{"formula": "hexagonal Ni5Pa", "sg": "P6/mmm, #191", "case": "Ni–Pa antisite pair, charge: 0", "xc": "ML-r2SCAN", "formation energy of a pair of neighbouring anti-site defects [eV]": 4.39}
{"formula": "orthorhombic Ga4IrBa", "sg": "Pmma, #51", "case": "Ga–Ir antisite pair, charge: 0", "xc": "ML-r2SCAN", "formation energy of a pair of neighbouring anti-site defects [eV]": 1.57}
{"formula": "tetragonal Ni2CaAs2", "sg": "I4/mmm, #139", "case": "As–Ni antisite pair, charge: 0", "xc": "ML-r2SCAN", "formation energy of a pair of neighbouring anti-site defects [eV]": 2.41}
{"formula": "cubic AlPt3", "sg": "Fm-3m, #225", "case": "Al–Pt antisite pair, charge: 0", "xc": "ML-r2SCAN", "formation energy of a pair of neighbouring anti-site defects [eV]": 1.23}
{"formula": "cubic GaCo", "sg": "Pm-3m, #221", "case": "Co–Ga antisite pair, charge: 0", "xc": "ML-r2SCAN", "formation energy of a pair of neighbouring anti-site defects [eV]": 2.24}
{"formula": "cubic Al6CaSiO12", "sg": "P-43m, #215", "case": "O–Ca antisite pair, charge: 0", "xc": "ML-r2SCAN", "formation energy of a pair of neighbouring anti-site defects [eV]": 9.54}
{"formula": "rhombohedral Rb3Y2As3O12", "sg": "R-3c, #167", "case": "Rb–Y antisite pair, charge: 0", "xc": "ML-r2SCAN", "formation energy of a pair of neighbouring anti-site defects [eV]": 3.10}
{"formula": "orthorhombic PtW", "sg": "Cmmm, #65", "case": "Pt–W antisite pair, charge: 0", "xc": "ML-r2SCAN", "formation energy of a pair of neighbouring anti-site defects [eV]": 1.54}
{"formula": "HgAl2Te3S", "sg": "P1", "case": "Hg and Al on each other's sites, charge: 0", "xc": "ML-r2SCAN+rVV10", "formation energy of a pair of neighbouring anti-site defects [eV]": 0.84}
{"formula": "orthorhombic CdAg2SiS4", "sg": "Pna21, #33", "case": "S–Cd antisite pair, charge: 0", "xc": "ML-r2SCAN+rVV10", "formation energy of a pair of neighbouring anti-site defects [eV]": 3.35}
{"formula": "tetragonal CaCsSb", "sg": "P4/nmm, #129", "case": "Ca–Cs antisite pair, charge: 0", "xc": "ML-r2SCAN", "formation energy of a pair of neighbouring anti-site defects [eV]": 1.73}
{"formula": "cubic Zr4C3Se", "sg": "Pm-3m, #221", "case": "C–Se antisite pair, charge: 0", "xc": "ML-r2SCAN", "formation energy of a pair of neighbouring anti-site defects [eV]": 2.90}